Sc3ICl2O3 [P21/c], at 300 kelvin / ML-r2SCAN / κ_lat without phonon-isotope scattering 3.3 W m⁻¹ K⁻¹
UCd2O5 [C2/c], at 300 kelvin / ML-r2SCAN / κ_lat without phonon-isotope scattering 1.48 W m⁻¹ K⁻¹
PaAlCl8 [I-4], temperature: 300 / ML-r2SCAN / κL (avg., isotopically pure, 300 K, r2SCAN-BTE) 0.42 W m⁻¹ K⁻¹
Sr4V3CoRuO14 [P212121], at 300 K / ML-r²SCAN+U / κ_lat without phonon-isotope scattering 1.49 W m⁻¹ K⁻¹